Machine-learning estimates for real and hypothetical materials:

Calculations on the BaZr₀.₂₅Ti₀.₇₅O₃–NaNbO₃ heterointerface, (001) orientation, at the in-plane lattice constant of SrZr₀.₇₅Sn₀.₂₅O₃ with an ML model of a dielectric-dependent hybrid with spin–orbit coupling (remark: this method failed a lab check) yield an E_c(NaNbO₃) - E_c(BaZr₀.₂₅Ti₀.₇₅O₃) of -0.28 eV.